Learned estimates of DFT results for materials that may not exist:

With ML-HSEsol, we obtain for Hg3ZnS4 (space group P-43m) a low-frequency dielectric constant of 16.7.

With ML-r2SCAN, we obtain for ZnGaAlSe4 (space group P2/c) a low-frequency dielectric constant of 8.8.

Calculations on BiIn3(BO3)4 (space group R32, no. 155) with ML-r2SCAN yield a low-frequency dielectric constant of 13.6.

Calculations on Ca3Si5As6 (space group R3, no. 146) with ML-r²SCANh yield a low-frequency dielectric constant of 15.4.

Calculations on BBO (space group I422, no. 97) with ML-r2SCAN yield a low-frequency dielectric constant of 7.2.

Calculations on Al2Si2O7 (space group C2/m, no. 12) with ML-r2SCAN yield a low-frequency dielectric constant of 8.4.

Calculations on K3As4OI2Cl4F7 (space group P1, no. 1) with ML-HSE06 yield a low-frequency dielectric constant of 6.8.

Calculations on LuIn2O4Br (space group P4/mmm) with ML-r2SCAN yield a low-frequency dielectric constant of 13.1.

With ML-r²SCAN+rVV10, we obtain for diphosphorus trisulfide (space group R-3m, no. 166) a low-frequency dielectric constant of 166.

Calculations on NiSnP2S6 (space group R3) with ML-r²SCAN and r²SCAN+rVV10 yield a low-frequency dielectric constant of 13.9.

With ML-r2SCAN, we obtain for Ca2YNbO6 (space group P21/c, no. 14) a low-frequency dielectric constant of 36.6.

With ML-r²SCAN and r²SCAN+rVV10, we obtain for Sr4As2O (space group P-4m2, no. 115) a low-frequency dielectric constant of 21.0.

Calculations on LaAs3O8 (space group C2/m, no. 12) with ML-r²SCAN+U and HSE06 yield a low-frequency dielectric constant of 11.2.

Calculations on CsYPaSeI7 (space group P-1, no. 2) with ML-r²SCAN and r²SCAN+rVV10 yield a low-frequency dielectric constant of 7.7.

Calculations on CdAl2O4 (space group Fd-3m) with ML-r2SCAN yield a low-frequency dielectric constant of 9.6.

With ML-r²SCAN+U and HSE06, we obtain for Co2(AsO4)Br (space group P21/m, no. 11) a low-frequency dielectric constant of 8.0.